Crystal & Theory & Remark & Predicted optical gap E$_{opt}$ from Tauc extrapolation [eV] \\
\hline
amorphous Si54Mg46 oxynitride with 57% N & ML-r2SCAN with HSE06's shift & a learned potential made the glass; this method failed a lab check & 4.59 \\
amorphous SiO$_{2}$-La$_{2}$O$_{3}$-ZrO$_{2}$ (molar ratio 67.5:20.5:12) & ML-r2SCAN with HSE06's shift & a learned potential made the glass; this method failed a lab check & 6.05 \\
amorphous SiO$_{2}$-Y$_{2}$O$_{3}$-ZrO$_{2}$ (molar ratio 50.3:19.8:29.9) & ML-r2SCAN with HSE06's shift & a learned potential made the glass; this method failed a lab check & 5.68 \\
amorphous Zn69W17Sn8Mg6 oxide & ML-r2SCAN with HSE06's shift & a learned potential made the glass; this method failed a lab check & 3.42 \\
amorphous S$_{42}$Ba$_{41}$Sb$_{12}$Zr$_{5}$ & ML-r2SCAN with HSE06's shift & a learned potential made the glass; this method failed a lab check & 2.09 \\
amorphous Al$_{2}$O$_{3}$-HfO$_{2}$-Y$_{2}$O$_{3}$-Sc$_{2}$O$_{3}$ (molar ratio 22.5:45:20.9:11.6) & ML-r2SCAN with HSE06's shift & a learned potential made the glass; this method failed a lab check & 5.65 \\
amorphous Sb$_{61}$Se$_{20}$Te$_{14}$Ge$_{5}$ & ML-r2SCAN with HSE06's shift & a learned potential made the glass; this method failed a lab check & 0.36 \\
amorphous Zr63Pb25Sr12 oxynitride with 27% N & ML-r2SCAN with HSE06's shift & a learned potential made the glass; this method failed a lab check & 2.98 \\
amorphous Se$_{78}$Te$_{12}$Ga$_{10}$ & ML-r2SCAN with HSE06's shift & a learned potential made the glass; this method failed a lab check & 1.09 \\
amorphous Zr69Ta25Ti6 oxide & ML-r2SCAN with HSE06's shift & a learned potential made the glass; this method failed a lab check & 4.67 \\
amorphous Se$_{77}$Zr$_{23}$ & ML-r2SCAN with HSE06's shift & a learned potential made the glass; this method failed a lab check & 1.59 \\
amorphous Ta$_{34}$S$_{25}$Se$_{21}$As$_{20}$ & ML-r2SCAN with HSE06's shift & a learned potential made the glass; this method failed a lab check & 2.03 \\
amorphous Al$_{0.53}$B$_{0.47}$O$_{0.78}$N$_{0.48}$ & ML-r2SCAN with HSE06's shift & a learned potential made the glass; this method failed a lab check & 5.11 \\
amorphous Sb$_{83}$Ge$_{17}$ & ML-r2SCAN with HSE06's shift & a learned potential made the glass; this method failed a lab check & 0.32 \\
amorphous Si80Ta15P5 oxide & ML-r2SCAN with HSE06's shift & a learned potential made the glass; this method failed a lab check & 5.61 \\
amorphous Ga$_{2}$O$_{3}$-TiO$_{2}$-SiO$_{2}$-GeO$_{2}$ (molar ratio 26.6:31.6:27.8:13.9) & ML-r2SCAN with HSE06's shift & a learned potential made the glass; this method failed a lab check & 4.49 \\